Estimates, from a fitted model

As for LiI0.95Sb0.05O3, its ML-estimated band gap E_g is 3.67 eV.
The ML-estimated bandgap associated with Sn0.97Ge0.03Te3 is 0.58 eV.
Lab notebook, p. 12: RbLa0.96Ce0.04S2, ML-estimated E_g = 3.8 eV
The ML-estimated energy gap of CdGe4S9 is roughly 3.08 eV.